Machine-learning estimates, not calculations

[surrogate r²SCAN+rVV10] Mg(0001) on CaSnO3(001) (orthorhombic perovskite structure) (remark: this method failed a lab check: a work of adhesion's change between two substrates): reversible work per unit area to separate the interface into two free surfaces = 3.1 J/m2